{"compound": "Au3Ge (gold germanide)", "space_group": "P-4m2", "system": "Au diffusing interstitially, path: the easiest", "method": "ML-r²SCAN on a learned potential's paths", "migration barrier [eV]": 0.10}
{"compound": "tungsten diboride", "space_group": "R-3m", "system": "B diffusing interstitially, path: the easiest", "method": "ML-r²SCAN on a learned potential's paths", "migration barrier [eV]": 1.40}
{"compound": "ZrSi", "space_group": "Pnma", "system": "Si migration by the interstitial mechanism, path: the easiest", "method": "ML-r²SCAN on a learned potential's paths", "migration barrier [eV]": 1.02}
{"compound": "HfRuGe (hafnium ruthenium germanide)", "space_group": "P-62m", "system": "V_Ru migration, path: the easiest", "method": "ML-r²SCAN on a learned potential's paths", "migration barrier [eV]": 2.65}
{"compound": "Ba5Ta4O15 (barium tantalum oxide)", "space_group": "P-3c1", "system": "V_Ba migration, ion charge: 2, path: the easiest", "method": "ML-r²SCAN on a learned potential's paths", "migration barrier [eV]": 0.94}
{"compound": "GeSb4Se7", "space_group": "P-3m1", "system": "Se migration by the vacancy mechanism, charge: -2, path: the easiest", "method": "ML-r²SCAN+rVV10 on a learned potential's paths", "migration barrier [eV]": 0.92}
{"compound": "Y2O3", "space_group": "Ia-3", "system": "O migration by the vacancy mechanism, charge: -2, path: the easiest", "method": "ML-r²SCAN on a learned potential's paths", "migration barrier [eV]": 1.00}
{"compound": "BaPdCa", "space_group": "P-6m2", "system": "Ba migration by the vacancy mechanism, path: the easiest", "method": "ML-r²SCAN+rVV10 on a learned potential's paths", "migration barrier [eV]": 0.55}
{"compound": "MgSiAg2SeS3", "space_group": "I-42m", "system": "V_Ag migration, ion charge: 1, path: the easiest", "method": "ML-HSE06 on a learned potential's paths", "migration barrier [eV]": 0.42}
{"compound": "intermetallic LaMg9Zn3", "space_group": "C2/m", "system": "V_Mg migration, path: the easiest", "method": "ML-r²SCAN on a learned potential's paths", "migration barrier [eV]": 0.43}
{"compound": "intermetallic HfTa5Al2", "space_group": "P-4m2", "system": "V_Al migration, path: the easiest", "method": "ML-r²SCAN on a learned potential's paths", "migration barrier [eV]": 1.48}
{"compound": "Sr3Co(CO)3", "space_group": "P63/m", "system": "V_Sr migration, ion charge: 2, path: the easiest", "method": "ML-HSE06 on a learned potential's paths", "migration barrier [eV]": 1.16}